Machine-learning estimates (not first-principles results)

Compound; Method; Free energy of segregation to grain boundaries [eV]
Rh alloyed with Ta (T = 600 K); ML-DFT (r2SCAN); -0.19
Au alloyed with Ba (T = 500 K); ML-DFT (r2SCAN); -1.67
Ta alloyed with O (T = 750 K); ML-DFT (r2SCAN); -1.34
Cu alloyed with N (T = 400 K); ML-DFT (r2SCAN); -0.68